Machine-learning estimates, not calculations

According to ML-predicted r2SCAN+rVV10, orthorhombic ZnCl2(010)/tetragonal ZnIn2Te4(100) has a work of interfacial separation of 0.6 J m-2.